KNbO$_{3}$/PbSnO$_{3}$ heterostructure on AgTaO$_{3}$(001)
functional: an ML model of a dielectric-dependent hybrid + SOC
remark: this method failed a lab check
VBO (KNbO$_{3}$ relative to PbSnO$_{3}$): -0.51 eV

YScO$_{3}$/Ba$_{0.5}$Pb$_{0.5}$Zr$_{0.5}$Ge$_{0.5}$O$_{3}$ heterostructure on BiScO$_{3}$(001)
functional: an ML model of a dielectric-dependent hybrid + SOC
remark: this method failed a lab check
VBO (YScO$_{3}$ relative to Ba$_{0.5}$Pb$_{0.5}$Zr$_{0.5}$Ge$_{0.5}$O$_{3}$): -0.33 eV

BaTiO$_{3}$/BaHf$_{0.75}$Sn$_{0.25}$O$_{3}$ heterostructure on NdScO$_{3}$(001)
functional: an ML model of a dielectric-dependent hybrid + SOC
remark: this method failed a lab check
VBO (BaTiO$_{3}$ relative to BaHf$_{0.75}$Sn$_{0.25}$O$_{3}$): 0.85 eV

β-AlGaO$_{3}$/β-Al$_{0.25}$In$_{0.25}$Ga$_{1.5}$O$_{3}$ heterostructure on β-Al$_{0.75}$In$_{0.5}$Ga$_{0.75}$O$_{3}$(001)
functional: an ML model of a dielectric-dependent hybrid + SOC
remark: this method failed a lab check
VBO (β-AlGaO$_{3}$ relative to β-Al$_{0.25}$In$_{0.25}$Ga$_{1.5}$O$_{3}$): -0.08 eV